Estimates, from a fitted model

Columns: ML-estimated volume per atom [Å³]; ML-estimated modulus of rigidity [gigapascals]; ML-estimated melting point [K]; ML-estimated indentation hardness [HV]; ML-estimated incompressibility [GPa]
Sr2NdNbO6 14.60 63 2518 684 130
LiH5C6O 9.60 7.7 523 238 13
Tm2Hf2S7 21.4 41.2 1860 433 79
Cs2B2Se7 29.1 6.7 747 125 14
YAl2Co 17.62 51 1453 652 100
CsV4HoO12 15.86 25.4 1356 493 56
Cl6LaLiRb2 29.3 10.1 949 76 21
ErMo6Se6S2 19.74 38.3 1550 406 78
cadmium monochloride 25.8 9.8 684 49.3 23
Cd3Dy6Mn2OsS18 21.8 27.7 1486 330 71
CuRb7C2NCl2O2 27.4 8.7 842 138 20
Ba2Dy2B4O11 12.91 37.6 1729 629 90
CsLiBi2Mo4O16 14.73 24.9 1082 352 54
YAsS 20.4 55 1900 351 90
Nd4CoCd 27.9 18.3 923 199 47
Na2MoSO6 14.08 18.0 852 235 33